Na3As3Au6N4O8 (Cc, monoclinic) | ML-r2SCAN+rVV10 | predicted electronic band gap 1.23 eV
TaTiLuN4 (Cmc21, orthorhombic) | ML-r2SCAN | predicted electronic band gap 0.06 eV